# Machine-learning estimates for real and hypothetical materials (not first-principles results)

Crystal; Space group; Theory; RI
Rb2NaCr3F12; P1; ML-r²SCAN; 1.491
NiAlS2; I-42d; ML-r²SCAN; 3.07
Zn8Si18O41(AlO3)2; C2; ML-r2SCAN, of the electrons alone, at long wavelengths; 1.583
AgBSb2P4O17; P21; ML-HSE; 1.644
CdMgO2; P-4m2; ML-HSE; 1.89
Cu3NbTeSe2S; Fddd; ML-HSE; 2.60
CsZnH3; P21; ML-r²SCAN; 1.74
InSb2Se4Cl; C2/m; ML-HSE; 3.17
NH4Bi(CO3)(OH)2; Pnma; ML-r2SCAN and r2SCAN+rVV10; 1.81
Sc5Al3V2O17; P-1; ML-HSE; 2.16
Cd2Ge2As3P; C2; ML-r2SCAN, of the electrons alone, at long wavelengths; 3.69
BeGaBO4; R3; ML-HSE; 1.70
Ge2O3; R-3; ML-r2SCAN and r2SCAN+rVV10; 2.02
NdEu2Ta3O12; Imm2; ML-r2SCAN and HSE06; 2.13
LaAuO2; P2/c; ML-r2SCAN, of the electrons alone, at long wavelengths; 2.29
RbFe3(SeO3)2F6; P-3m1; ML-HSE; 1.72
CaY4O7; R-3c; ML-HSE06, on the structure from r2SCAN+U, of the electrons alone, at long wavelengths; 1.89
Mg2Ga2O5; P-3m1; ML-HSE; 1.79
BaAcLaZn4O8; P-1; ML-r2SCAN, of the electrons alone, at long wavelengths; 2.01
BaMn3(TaO4)3; Imma; ML-HSE; 2.25
Y2C2O4; P21/c; ML-HSE; 1.93
SrCuF5; R3m; ML-HSE; 1.651
Ca8Zn9Ni3O20; P4/mmm; ML-HSE; 2.01
Lu3HfGa3Sn2O15; Pnma; ML-HSE06, of the electrons alone, at long wavelengths; 1.96
AuInSe2; I-42m; ML-r2SCAN and r2SCAN+rVV10; 2.62
RbNaV2O6; C2/c; ML-HSE; 1.71
Tl4(SO4)Te; P213; ML-r²SCAN; 2.64
Y2CoO4; Cmce; ML-PBEsol+U; 2.20
BaVTeO6; P-31c; ML-r2SCAN and HSE06; 1.89
AlSBr; Pca21; ML-HSE; 1.90
nickel(II) iodide (NiI2); R-3m; ML-HSE; 2.33
Gd3Bi11S3O18; P3112; ML-HSE; 2.40